Estimates, from a fitted model

For each compound: ML-estimated band gap E_g [eV]; ML-estimated Debye temperature [K]; ML-estimated high-frequency dielectric constant; ML-estimated polycrystalline bulk modulus [GPa]; ML-estimated heat conductivity [W m⁻¹ K⁻¹]
KBiS0.58O1.42 | 1.98 204 4.63 32.5 1.06
cubic Cd0.96Zn0.04Te (F-43m) | 1.53 162 7.2 41.5 3.37
CoInBr4 | 2.74 132 3.93 14.8 0.95
HgPd2Ge0.15S2.85 | 1.24 212 12.4 75 1.23
Cu2ZrCl6 | 2.98 194 3.80 21.6 1.09
AuInSe2 | 0.87 154 8.7 45.9 1.68
CaGe2S5 | 2.79 287 5.6 38.8 1.67
Rb2Te0.94S0.06Cl6 | 2.48 160 3.59 15.7 0.59
Rb2Nb2SnSe11 | 1.34 160 6.6 18.9 0.65
RbSe2Cl6 | 2.71 140 3.60 11.6 0.75
LiZn0.98Mg0.02N | 1.96 642 5.7 119 10.5
GdH2SeO5F | 5.44 323 2.90 60 1.54
CsSn0.91Ge0.09H3 | 2.80 156 4.32 10.4 1.13
ordered Ba0.5Ca0.5AgAs | 0.66 233 12.8 52 1.54
tetragonal La4GaSb0.97As0.03S9 (P41212) | 2.19 271 6.5 57 0.85
hexagonal Ca3GaAs3 (P63/m) | 1.10 304 9.2 50 1.74
Al16Te3 | 1.13 346 13.1 59 13.8
Cu2H6C6N9Br | 2.89 271 3.15 18.0 1.96
K2CuCl2Br2 | 1.84 160 3.30 17.3 1.03
CsV6BO14 | 1.12 391 4.27 69 1.78
Ca2FeTiO6 | 1.27 588 6.2 163 3.06
Rb2Si2Cd3S8 | 3.28 216 4.41 27.4 0.89
C0.95Co0.05 | 2.57 959 6.2 150 82
Mg0.017ZrFe0.153Se2 | 0.54 233 11.4 48.9 2.21